Surrogate-model predictions

surrogate HSE06 run on monoclinic hafnium(IV) oxide [No. 14], complex of a copper interstitial and carbon incorporated on the hafnium sublattice finished: binding energy of the complex for neutral defects (energy cost of separating the pair) = 2.96 eV
surrogate HSE06 run on carbon (C) [No. 227], complex of a substitutional silicon dopant and a substitutional nitrogen dopant finished: binding energy of the complex for neutral defects (energy cost of separating the pair) = 1 eV
estimated r2SCAN run on yttrium aluminium garnet (Y3Al5O12) [No. 230], Ru_i diffusion, garnet, +3 charge state finished: migration barrier = 1.38 eV
ML-estimated HSE06 run on silicon(IV) oxide (SiO2) [No. 154], Mg_i diffusion, α-quartz, neutral finished: migration barrier = 0.64 eV
surrogate HSE06 run on antiferrodistortive strontium titanium trioxide, complex of sulfur incorporated on the oxygen sublattice and aluminum incorporated on the titanium sublattice (remark: shallow levels aren't counted) finished: (+1/+3) charge transition level above the VBM = 1.44 eV
estimated HSE06 run on hexagonal gallium mononitride, complex of a beryllium interstitial and rhenium incorporated on the gallium sublattice finished: binding energy of the complex for (Re_Ga-Be_i)^+3 formed from Re_Ga^+1 + Be_i^+2 (energy cost of separating the pair) = -0.73 eV
estimated HSE06 run on 4H-carborundum, complex of a nitrogen interstitial and a lithium interstitial finished: binding energy of the complex for (Li_i-N_i)^+1 formed from Li_i^+1 + N_i^0 (energy cost of separating the pair) = 0.97 eV
ML-estimated HSE06 run on C-type scandium sesquioxide, complex of titanium incorporated on the scandium sublattice and antimony incorporated on the scandium sublattice finished: binding energy of the complex for EF = Ev + Eg/2 (energy cost of separating the pair) = -0.29 eV
surrogate r2SCAN run on hafnium(IV) silicate (HfSiO4) [No. 141], Mo_i diffusion, zircon-type, neutral finished: migration barrier = 0.96 eV
ML-predicted r2SCAN run on gallium monophosphide (GaP) [No. 216], diffusion of phosphorus-site selenium via phosphorus vacancies, zinc-blende, neutral finished: migration barrier = 2.85 eV
ML-predicted HSE06 run on hexagonal La2O3 [P-3m1], Li on La's site next to Y on La's site finished: binding energy of the complex for neutral defects (energy cost of separating the pair) = 0.36 eV
ML-predicted HSE06 run on sinoite (disilicon dinitride oxide), complex of a vacant silicon site and tin incorporated on the silicon sublattice (remark: shallow levels aren't counted) finished: (0/+1) charge transition level above the VBM = 1.19 eV
ML-predicted HSE06 run on monoclinic zirconium(IV) oxide [No. 14], complex of a nickel interstitial and carbon incorporated on the zirconium sublattice (remark: shallow levels aren't counted) finished: (+1/+2) charge transition level above the VBM = 2.23 eV
ML-estimated HSE06 run on zirconium(IV) silicate (ZrSiO4) [No. 141], complex of gallium incorporated on the zirconium sublattice and chlorine incorporated on the oxygen sublattice (remark: shallow levels aren't counted) finished: (+1/+2) charge transition level below the CBM = 6.25 eV
estimated HSE06 run on indium gallium zinc oxide (InGaZnO4) [No. 10], complex of tantalum incorporated on the zinc sublattice and beryllium incorporated on the zinc sublattice, an ordered alloy finished: binding energy of the complex for (Be_Zn-Ta_Zn)^+3 formed from Be_Zn^0 + Ta_Zn^+3 (energy cost of separating the pair) = 0.27 eV
estimated HSE06 run on h-boron nitride [No. 194], complex of a cobalt interstitial and gallium incorporated on the boron sublattice finished: binding energy of the complex for (Ga_B-Co_i)^0 formed from Ga_B^0 + Co_i^0 (energy cost of separating the pair) = 1.96 eV
ML-predicted HSE06 run on molybdenite (moly disulfide) [No. 194], complex of rhenium incorporated on the molybdenum sublattice and fluorine incorporated on the sulfur sublattice finished: binding energy of the complex for (F_S-Re_Mo)^+1 formed from F_S^0 + Re_Mo^+1 (energy cost of separating the pair) = -0.08 eV
ML-HSE06 run on α-Al2O3 [R-3c], Sn on Al's site next to Zn on Al's site finished: binding energy of the complex for (Sn_Al-Zn_Al)^-2 formed from Sn_Al^-1 + Zn_Al^-1 (energy cost of separating the pair) = -0.3 eV
ML-predicted r2SCAN run on zinc monosulfide (ZnS) [No. 216], diffusion of zinc-site aluminum via zinc vacancies, zinc-blende, -1 charge state finished: migration barrier = 1.72 eV
ML-HSE06 run on ordered Hf0.5Zr0.5O2 [No. 7], complex of a vacant zirconium site and aluminum incorporated on the hafnium sublattice, an ordered alloy finished: binding energy of the complex for Fermi level at the host's own trapped hole's level (energy cost of separating the pair) = 0.9 eV
ML-HSE06 run on wurtzite AlN [P63mc], Si on Al's site next to Sn on Al's site (remark: shallow levels aren't counted) finished: (-2/0) charge transition level above the VBM = 5.42 eV
estimated HSE06 run on tin(II) oxide (SnO) [No. 129], W_i diffusion, tetragonal, +1 charge state finished: migration barrier = 1.15 eV
ML-HSE06 run on cadmium(II) telluride (CdTe) [No. 216], C_i diffusion, zinc-blende, neutral finished: migration barrier = 0.89 eV
estimated HSE06 run on elemental silicon-I, complex of a manganese interstitial and a cobalt interstitial (remark: shallow levels aren't counted) finished: (+1/+2) charge transition level above the VBM = 0.56 eV
estimated HSE06 run on ceria (ceric oxide), complex of nitrogen incorporated on the oxygen sublattice and hafnium incorporated on the cerium sublattice finished: binding energy of the complex for (Hf_Ce-N_O)^+4 formed from Hf_Ce^0 + N_O^+4 (energy cost of separating the pair) = 0.76 eV
ML-predicted HSE06 run on SiGe [F-43m], Co migration by the interstitial mechanism, ordered zinc-blende, charge +1 finished: migration barrier = 0.71 eV
surrogate r2SCAN run on boron monoarsenide (BAs) [No. 216], Sb_i diffusion, zinc-blende, +1 charge state finished: migration barrier = 1.89 eV
ML-estimated HSE06 run on β-Ga2O3 [C2/m], Lu on Ga's site next to interstitial Li finished: binding energy of the complex for neutral defects (energy cost of separating the pair) = 0.06 eV
ML-predicted r2SCAN run on zirconium(III) nitride (ZrN) [No. 225], diffusion of nitrogen-site chromium via nitrogen vacancies, rock-salt finished: migration barrier = 3.84 eV
estimated HSE06 run on zinc-blende gallium monoarsenide [No. 216], complex of silicon incorporated on the gallium sublattice and niobium incorporated on the gallium sublattice finished: binding energy of the complex for neutral defects (energy cost of separating the pair) = 0.09 eV
ML-HSE06 run on aluminium arsenide (AlAs) [No. 216], Pd_i diffusion, zinc-blende, neutral finished: migration barrier = 0.42 eV
surrogate HSE06 run on rutile tin(IV) oxide, complex of zinc incorporated on the tin sublattice and barium incorporated on the tin sublattice (remark: shallow levels aren't counted) finished: (-2/-1) charge transition level above the VBM = 1.58 eV